Ca2TiO4 (space group I4/mmm) | ML-r2SCAN meta-GGA | clamped-ion dielectric permittivity ε(∞): 4.61